Calculated results with some random noise added

At the approximate hybrid DFT (HSE06) level, Mg on Si's site next to interstitial H in 4H-SiC (P63mc) shows a pair binding energy (Fermi level at the conduction band minimum, positive means attraction) of -0.36 eV.
At the approximate hybrid DFT (HSE06) level, the C_Al–Cl_O pair in alpha-Al₂O₃ (R3̄c) (remark: C_Al–Cl_O can rearrange into a lower defect) shows a pair binding energy (C_Al⁰ + Cl_O⁺ → (C_Al–Cl_O)⁺, positive means attraction) of 1.39 eV.
According to approximate hybrid DFT (HSE06), chlorine interstitial migration in fluorite-type CaF₂ (q=-1) (remark: In r2SCAN a form with the displaced host atom further from the guest, or the host further rearranged, lies up to 0.5 eV below the lowest compact form; The lowest form's or the saddle's largest moves, in the smaller cell and then in HSE06, add up to over 0.8 Å, so HSE06's value is less sure) has a 3D migration barrier of 0.3 eV.
According to approximate hybrid DFT (HSE06), the Cd_Ga–In_Ga pair in GaN has a pair binding energy (Cd_Ga⁰ + In_Ga⁰ → (Cd_Ga–In_Ga)⁰, positive means attraction) of -0.02 eV.
At the approximate hybrid DFT (HSE06) level, the Sn_Si–Sn_Si pair in Si shows a pair binding energy (Fermi level at the valence band maximum, positive means attraction) of -0.26 eV.
According to approximate hybrid DFT (HSE06), the Al_Hf–Mg_Hf pair in baddeleyite-type HfO₂ (remark: the host may rearrange around Al_Hf–Mg_Hf(0)) has a pair binding energy (neutral pair from neutral constituents, positive means attraction) of 1.17 eV.
At the approximate hybrid DFT (HSE06) level, vacancy-assisted diffusion of substitutional fluorine on oxygen sites in tetragonal ZrO₂ (q=+1) (remark: At the highest saddle the closed shell isn't the lowest electronic state) shows a migration barrier in the (0 0 1) plane of 1.75 eV.
At the approximate hybrid DFT (HSE06) level, chlorine interstitial migration in GaP (q=+1) shows a 3D migration barrier of 1.52 eV.